PtIr2Ga in No. 99 was studied in ML-r²SCAN, where its plasma frequency equals 5.50 eV.

Ga2CoGd in No. 65 was studied in ML-r²SCAN, where its plasma frequency equals 2.95 eV.

Within ML-r²SCAN, Ca6IrPt in P-31c is found to have a plasma frequency of 2.34 eV.

YTi6Sn3Rh3 in R3m was studied in ML-r²SCAN, where its plasma frequency equals 1.38 eV.